Estimated by a model fitted to DFT

P4/mmm PdHg(101) on P63mc AlN(11-20)
functional: surrogate r2SCAN+rVV10
remark: this method failed a lab check: work of separation
work of separation: 1.27 J/m²

Fm-3m Cu(100)/I4/mmm WSi2(101)
functional: surrogate r2SCAN+rVV10
work of separation: 3.22 J/m²

I4/mcm CoSn2(100)/P4/nmm SnO(001)
functional: surrogate r2SCAN+rVV10
remark: this method failed a lab check: work of separation
work of separation: 0.44 J/m²

I4/mcm Pt3Ge(101)/P6/mmm LaZn5(0001)
functional: surrogate r2SCAN+rVV10
work of separation: 3.62 J/m²

Im-3m W(111)/P-421c Pd4Se(001)
functional: surrogate r2SCAN+rVV10
work of separation: 5.07 J/m²

I41/amd TbVO4(100)/Fm-3m Xe(110)
functional: surrogate r2SCAN+rVV10
work of separation: 0.18 J/m²

P42/mmc PtS(101)/P-3m1 BaMg2Bi2(0001)
functional: surrogate r2SCAN+rVV10
work of separation: 1.3 J/m²

P63/mmc BaNiO3(10-10)/P42/mnm ZnF2(101)
functional: surrogate r2SCAN+rVV10
work of separation: 0.72 J/m²

Pnma PdSi(101)/Pm-3m CoGa(110)
functional: surrogate r2SCAN+rVV10
work of separation: 2.74 J/m²

Pm-3m YbIn(111)/Pm-3m ScPt(110)
functional: surrogate r2SCAN+rVV10
work of separation: 2.22 J/m²

I4/mmm K2MgH4(001)/P4/nmm LaOF(100)
functional: surrogate r2SCAN+rVV10
work of separation: 0.75 J/m²

R-3m Ti5Al2C3(0001)/P63/mmc AlTi4N3(0001)
functional: surrogate r2SCAN+rVV10
work of separation: 4.96 J/m²

Fm-3m NbN(100)/P-421c Pd4S(001)
functional: surrogate r2SCAN+rVV10
work of separation: 2.84 J/m²

P42/mnm ZnF2(101) on Pnma YScO3(110)
functional: surrogate r2SCAN+rVV10
work of separation: 1.96 J/m²

P-6m2 MoC(10-10) on F-43m BeTe(100)
functional: surrogate r2SCAN+rVV10
remark: this method failed a lab check: work of separation
work of separation: 1.53 J/m²

Mg(0001) on VN(110) (rock salt structure)
functional: surrogate r2SCAN+rVV10
remark: this method has passed no lab check, and failed one on pairs that react
work of separation: 2.43 J/m²